Estimated by a model fitted to DFT

Calculations on a S<sub>O</sub>-P<sub>In</sub> pair in bixbyite In<sub>2</sub>O<sub>3</sub> (Ia-3, No. 206) with ML-predicted HSE06 hybrid DFT yield an E<sub>bind</sub> for P<sub>In</sub><sup>2+</sup> + S<sub>O</sub><sup>0</sup> ⇌ (P<sub>In</sub>–S<sub>O</sub>)<sup>2+</sup> (energy released on pairing) of 0.83 eV.
Calculations on a Cr<sub>i</sub>-Y<sub>Zn</sub> pair in wurtzite ZnO (P6<sub>3</sub>mc, No. 186) with surrogate HSE06 hybrid DFT yield an E<sub>bind</sub> for Fermi energy at mid-gap (energy released on pairing) of -0.63 eV.
Calculations on a Ni<sub>i</sub>-Fe<sub>Hf</sub> pair in HfSiO<sub>4</sub> (I4<sub>1</sub>/amd, No. 141) with estimated HSE06 hybrid DFT (remark: shallow levels aren't counted) yield a (2−/3−) thermodynamic transition level above the valence band edge of 7.1 eV.
With ML-estimated HSE06 hybrid DFT, we obtain for La migration by the interstitial mechanism in GaP (F-43m) (zinc-blende, charge +3) a migration barrier of 1.55 eV.
With surrogate HSE06 hybrid DFT, we obtain for a Cr<sub>i</sub>-Re<sub>La</sub> pair in A-type La<sub>2</sub>O<sub>3</sub> an E<sub>bind</sub> for Re<sub>La</sub><sup>4+</sup> + Cr<sub>i</sub><sup>4+</sup> ⇌ (Re<sub>La</sub>–Cr<sub>i</sub>)<sup>8+</sup> (energy released on pairing) of -1.42 eV.
With ML-estimated HSE06 hybrid DFT, we obtain for Lu on Al's site next to interstitial Fe in zinc-blende AlAs (F-43m) (remark: shallow levels aren't counted) a (2+/+) thermodynamic transition level above the valence band edge of 0.18 eV.
Calculations on an O<sub>i</sub>-La<sub>Hf</sub> pair in m-HfO<sub>2</sub> with surrogate HSE06 hybrid DFT yield an E<sub>bind</sub> for Fermi energy at the conduction band edge (energy released on pairing) of 0.17 eV.
With ML-predicted HSE06 hybrid DFT, we obtain for a Zr<sub>i</sub>-H<sub>i</sub> pair in monoclinic ZrO<sub>2</sub> (remark: shallow levels aren't counted) a (5+/3+) thermodynamic transition level above the valence band edge of 2.81 eV.
Calculations on C on Si's site next to P on Si's site in diamond cubic Si (Fd-3m) with ML-estimated HSE06 hybrid DFT yield an E<sub>bind</sub> for Fermi energy at the valence band edge (energy released on pairing) of -0.57 eV.
With ML-HSE06 hybrid DFT, we obtain for C on Zn's site next to Si on Se's site in zinc-blende ZnSe (F-43m) an E<sub>bind</sub> for C<sub>Zn</sub><sup>0</sup> + Si<sub>Se</sub><sup>2-</sup> ⇌ (C<sub>Zn</sub>–Si<sub>Se</sub>)<sup>2-</sup> (energy released on pairing) of 1.32 eV.
With ML-predicted HSE06 hybrid DFT, we obtain for a Sn<sub>B</sub>-C<sub>B</sub> pair in h-BN an E<sub>bind</sub> for Fermi energy at the conduction band edge (energy released on pairing) of 0.88 eV.
Calculations on a W<sub>Mo</sub>-Si<sub>S</sub> pair in 2H-MoS<sub>2</sub> (P6<sub>3</sub>/mmc, No. 194) with ML-estimated HSE06 hybrid DFT yield an E<sub>bind</sub> for Si<sub>S</sub><sup>-</sup> + W<sub>Mo</sub><sup>0</sup> ⇌ (Si<sub>S</sub>–W<sub>Mo</sub>)<sup>-</sup> (energy released on pairing) of 0.04 eV.
Calculations on Zn on Si's site next to interstitial O in alpha-quartz SiO2 (P3221) with ML-predicted HSE06 hybrid DFT yield an E<sub>bind</sub> for neutral defects (energy released on pairing) of 2.23 eV.
With surrogate HSE06 hybrid DFT, we obtain for As on Ga's site next to Hf on Ga's site in zinc-blende GaAs (F-43m) an E<sub>bind</sub> for As<sub>Ga</sub><sup>+</sup> + Hf<sub>Ga</sub><sup>+</sup> ⇌ (As<sub>Ga</sub>–Hf<sub>Ga</sub>)<sup>2+</sup> (energy released on pairing) of -0.2 eV.
With estimated HSE06 hybrid DFT, we obtain for aluminum-vacancy-assisted migration of aluminum-site barium in Al<sub>2</sub>O<sub>3</sub> (C2/m, No. 12) (θ-phase, charge state -4) a migration barrier of 3.07 eV.
With estimated HSE06 hybrid DFT, we obtain for a Te<sub>S</sub>-Be<sub>Zn</sub> pair in zinc-blende ZnS (F-43m, No. 216) an E<sub>bind</sub> for Be<sub>Zn</sub><sup>0</sup> + Te<sub>S</sub><sup>+</sup> ⇌ (Be<sub>Zn</sub>–Te<sub>S</sub>)<sup>+</sup> (energy released on pairing) of 0.44 eV.
With estimated HSE06 hybrid DFT, we obtain for Cd on W's site next to a vacancy of W in 2H-WSe2 (P63/mmc) (remark: shallow levels aren't counted) a (0/−) thermodynamic transition level above the valence band edge of 0.59 eV.
With surrogate HSE06 hybrid DFT, we obtain for a Te<sub>O</sub>-Fe<sub>Ga</sub> pair in monoclinic Ga<sub>2</sub>O<sub>3</sub> (remark: shallow levels aren't counted) a (6+/5+) thermodynamic transition level above the valence band edge of 0.37 eV.
With ML-HSE06 hybrid DFT, we obtain for a Lu<sub>Zr</sub>-La<sub>Zr</sub> pair in HfZrO<sub>4</sub> (Pc, No. 7) (ordered mixed crystal) an E<sub>bind</sub> for Fermi level at the host's own trapped hole's level (energy released on pairing) of 0.65 eV.
With surrogate HSE06 hybrid DFT, we obtain for a Nb<sub>Zn</sub>-N<sub>O</sub> pair in InGaZnO<sub>4</sub> (P2/m, No. 10) (ordered mixed crystal) (remark: shallow levels aren't counted) a (2+/+) thermodynamic transition level above the valence band edge of 2.7 eV.
Calculations on an In<sub>Ge</sub>-Ca<sub>Si</sub> pair in zinc-blende SiGe (F-43m, No. 216) (ordered mixed crystal) with ML-estimated HSE06 hybrid DFT (remark: shallow levels aren't counted) yield a (0/−) thermodynamic transition level above the valence band edge of 0.27 eV.
With surrogate HSE06 hybrid DFT, we obtain for a Ta<sub>C</sub>-Mg<sub>Si</sub> pair in 4H-SiC an E<sub>bind</sub> for Mg<sub>Si</sub><sup>+</sup> + Ta<sub>C</sub><sup>+</sup> ⇌ (Mg<sub>Si</sub>–Ta<sub>C</sub>)<sup>2+</sup> (energy released on pairing) of 2.13 eV.
With ML-HSE06 hybrid DFT, we obtain for a Mg<sub>C</sub>-Au<sub>C</sub> pair in diamond (C) an E<sub>bind</sub> for Au<sub>C</sub><sup>-</sup> + Mg<sub>C</sub><sup>-</sup> ⇌ (Au<sub>C</sub>–Mg<sub>C</sub>)<sup>2-</sup> (energy released on pairing) of 4.61 eV.
Calculations on a Cl<sub>i</sub>-O<sub>P</sub> pair in zinc-blende InP (F-43m, No. 216) with ML-predicted HSE06 hybrid DFT (remark: shallow levels aren't counted) yield a (2+/0) thermodynamic transition level above the valence band edge of 0.31 eV.